At the ML-r2SCAN with HSE06 band edges level, the ZrRh3/SiGe(110) contact (remark: this method failed a lab check) shows an n-type Schottky barrier height of 0.73 eV.
According to ML-r2SCAN with HSE06 band edges, the YGa2/ZnTe(001) contact (remark: this method failed a lab check) has an n-type Schottky barrier height of 0.97 eV.
According to ML-r2SCAN with HSE06 band edges, the Nb3Ga/GaN(10-10) contact (remark: this method failed a lab check) has an n-type Schottky barrier height of 0.88 eV.
At the ML-r2SCAN with HSE06 band edges level, the Cu2As/N-terminated diamond(111) contact (remark: this method failed a lab check) shows an n-type Schottky barrier height of 0.76 eV.
At the ML-r2SCAN with HSE06 band edges level, MgCu2 on F-terminated diamond(001) (remark: this method failed a lab check) shows an n-type Schottky barrier height of 0.76 eV.
At the ML-r2SCAN with HSE06 band edges level, the Ti3SiC2/diamond(111) contact (remark: this method failed a lab check) shows an n-type Schottky barrier height of 4.44 eV.
At the ML-r2SCAN with HSE06 band edges level, the HfMo2/SiGe(001) contact (remark: this method failed a lab check) shows an n-type Schottky barrier height of 0.48 eV.
At the ML-r2SCAN with HSE06 band edges level, the La5Si3/ZnO(10-10) contact (remark: this method failed a lab check) shows an n-type Schottky barrier height of -0.30 eV.